Formula & Space group & Theory & Poisson's ratio \\
\hline
Tb2RuPt3Si4 & P-4m2 & ML-DFT-r2SCAN & 0.301 \\
tetragonal Ni$_{11}$Si$_{5}$ & P4/mmm & ML-DFT-r2SCAN & 0.350 \\
orthorhombic ScNiRuPd & Pmmm & ML-DFT-r2SCAN & 0.316 \\
triclinic Y$_{4}$MgMn$_{3}$O$_{12}$ & P-1 & ML-r²SCAN+U & 0.299 \\
tetragonal Sr$_{4}$ZrCu & P4/mmm & ML-DFT-r2SCAN & 0.245 \\
PdCrSbO6 & P42nm & ML-r²SCAN+U & 0.308 \\
OMgBr & Pnma & ML-DFT-r2SCAN & 0.289 \\
monoclinic Ti$_{4}$P$_{2}$O & C2/m & ML-DFT-r2SCAN & 0.271 \\
orthorhombic IrPdGa$_{2}$ & Pmc2$_{1}$ & ML-DFT-r2SCAN & 0.343 \\
orthorhombic Y$_{2}$GeBi & Cmcm & ML-r²SCAN+rVV10 & 0.267 \\
tetragonal Pt$_{4}$CoNi & I422 & ML-DFT-r2SCAN & 0.333 \\
rhombohedral BaRu(AlO$_{3}$)$_{2}$ & R-3c & ML-DFT-r2SCAN & 0.327 \\
tetragonal Ti$_{2}$AgSi & P4/mmm & ML-DFT-r2SCAN & 0.292 \\
orthorhombic Mg(SCN)F & Pnma & ML-r²SCAN+rVV10 & 0.274 \\
tetragonal Sc$_{3}$ZrZn$_{2}$ & P4mm & ML-DFT-r2SCAN & 0.258 \\
La2PtSn2 & C2/m & ML-DFT-r2SCAN & 0.303 \\
triclinic Nb$_{6}$CuW$_{4}$Au & P1 & ML-DFT-r2SCAN & 0.355 \\
orthorhombic Ba$_{2}$V$_{6}$TeO$_{20}$ & Pna2$_{1}$ & ML-DFT-r2SCAN & 0.256 \\
monoclinic LaNi$_{2}$Sr$_{2}$ & C2/m & ML-DFT-r2SCAN & 0.301 \\
monoclinic Am$_{2}$O$_{2}$Br & C2/m & ML-DFT-r2SCAN & 0.300 \\
tetragonal Ba$_{5}$Lu$_{3}$Si$_{4}$Ag$_{2}$Au$_{9}$ & I4/mmm & ML-DFT-r2SCAN & 0.327 \\
orthorhombic Au$_{5}$Ga$_{3}$ & Cmmm & ML-DFT-r2SCAN & 0.440 \\
triclinic Zn$_{2}$MnTaO$_{6}$ & P1 & ML-r²SCAN+U & 0.306 \\
orthorhombic AlSbSe & Pnma & ML-DFT-r2SCAN & 0.227 \\
hexagonal Ti$_{4}$GaC$_{2}$Pb & P-6m2 & ML-DFT-r2SCAN & 0.214 \\
triclinic Bi$_{16}$F$_{20}$Gd$_{2}$O$_{20}$Se$_{2}$ & P-1 & ML-r²SCAN+rVV10 & 0.288 \\
monoclinic La$_{3}$Cu$_{3}$Si & C2/m & ML-DFT-r2SCAN & 0.359 \\
monoclinic MnGaSn & C2/m & ML-DFT-r2SCAN & 0.259 \\
tetragonal Sc$_{2}$TiZn$_{3}$ & P4/mmm & ML-DFT-r2SCAN & 0.261 \\
orthorhombic Co$_{6}$Sn$_{4}$SeO$_{3}$ & Immm & ML-DFT-r2SCAN & 0.310 \\
monoclinic Ga$_{2}$Ni$_{3}$Sn$_{2}$Hg & C2 & ML-DFT-r2SCAN & 0.328 \\
rhombohedral Mg$_{3}$TiS$_{3}$Se & R3m & ML-r²SCAN+rVV10 & 0.307 \\